Machine-learning estimates, not calculations

1. Fd3̄m ZnAl₂S₄(110)/Pmmn CrSBr(001) interface: ML-estimated r2SCAN+rVV10 work of separation per unit area 0.2 J/m2
2. Pbcn W2C(010) on P6/mmm LaZn5(11-21): ML-estimated r2SCAN+rVV10 work of separation per unit area 3.62 J/m2
3. Pm3̄m ScPt(110)/P3̄m1 TiS₂(0001) interface: ML-estimated r2SCAN+rVV10 (remark: this method failed a lab check: work of separation) work of separation per unit area 1.8 J/m2
4. C2/m Pt₃Si(111̄)/Pm3̄m ZrRh₃(111) interface: ML-estimated r2SCAN+rVV10 work of separation per unit area 4.43 J/m2
5. Pnma Ni₂Si(100)/P6₃/mmc ZrNi₃(101̄1) interface: ML-estimated r2SCAN+rVV10 work of separation per unit area 4.45 J/m2
6. P63/mmc AuSn(10-10) on R-3m CsICl2(01-12): ML-estimated r2SCAN+rVV10 (remark: this method failed a lab check: work of separation) work of separation per unit area 0.62 J/m2
7. R-3m Cs2O(10-14) on F-43m TiPtGe(100): ML-estimated r2SCAN+rVV10 work of separation per unit area 1.11 J/m2
8. Fd3̄m ScNi₂(111)/P3̄m1 MgI₂(0001) interface: ML-estimated r2SCAN+rVV10 (remark: this method failed a lab check: work of separation) work of separation per unit area 0.48 J/m2
9. P63/mmc ZrNi3(10-11) on P63/mmc RhTe(10-11): ML-estimated r2SCAN+rVV10 work of separation per unit area 3.07 J/m2
10. I4/mmm TiGa₃(112)/Pm3̄n Mo₃Ga(110) interface: ML-estimated r2SCAN+rVV10 work of separation per unit area 4.11 J/m2
11. P6/mmm SrPd5(0001) on Fm-3m Al(100): ML-estimated r2SCAN+rVV10 work of separation per unit area 4.69 J/m2
12. F4̄3m InP(110)/F4̄3m GaSb(100) interface: ML-estimated r2SCAN+rVV10 work of separation per unit area 1.13 J/m2